Estimates, from a fitted model

Per our discussion, USi2NF11 (space group P21/c) has an ML-estimated volume per atom of 15.19 Å³.

Per our discussion, K1.99H0.01NpO4 has an ML-estimated volume per atom of 16.91 Å³.